ML estimates for real and hypothetical materials.

When NbBiBa2O6 in C2/m is calculated with ML-r2SCAN meta-GGA, the binding energy of the hole polaron is 140 meV.

We ran ML-HSE06 hybrid DFT on In2Ba4Te2Se5 in P4/mbm and found that its predicted minimum direct band gap is 2.76 eV.

We ran ML-r²SCAN with HSE06 band edges on a missing W atom (v_W) in W3MoZn9Mg3O24 in R-3 (in the growth that favours it most) (remark: further charges may be stable) and found that its defect formation energy of the -1 charge state for E_F at the valence band edge is 9.23 eV.

We ran ML-r2SCAN meta-GGA on Ca4CuSi2 in P42/mnm and found that its volume-specific absorption cross-section σ_abs/V of a small sphere in H₂O (700–1350 nm) is 4.32 μm²/μm³.

When NOTT-400 (C16H8O10Sc2) is calculated with ML-r²SCAN+rVV10, the bulk modulus is 46 GPa.

We ran ML-r2SCAN meta-GGA on Cu2ZnFeS4 in Pmn21 and found that its largest energy harvesting figure of merit e_31,f²/ε is 0.49 GPa.

We ran ML-r2SCAN meta-GGA on AcMg2Pd2Si2 in R-3m and found that its reflectance at 650 nm is 43.1 %.

We ran ML-r²SCAN with spin–orbit coupling on Ca3SeS2 in P-3m1 and found that its conduction band spin-splitting energy is 0.0 meV.

We ran ML-r2SCAN meta-GGA on CsTcO3 in P-1 and found that its predicted minimum direct band gap is 1.32 eV.

We ran ML-r2SCAN meta-GGA on CrAlGaO6 in P42nm and found that its stiffness coefficient c12 is 203 GPa.

We ran ML-r2SCAN meta-GGA on InSrClO6 in P-31c and found that its hole effective mass along c is 12.1 m₀.

When TaAgSe3 in Pnma is calculated with ML-r²SCAN with spin–orbit coupling, the coefficient α of the SOC-induced valence-band spin splitting is 0.0000 eV Å.